* In0.9375Al0.0625As0.6875Sb0.3125/In0.625Al0.375As0.875Sb0.125 on InAs(001): ML-HSE06 with spin–orbit coupling (remark: this method failed a lab check) E_c(In0.625Al0.375As0.875Sb0.125) - E_c(In0.9375Al0.0625As0.6875Sb0.3125) 0.27 eV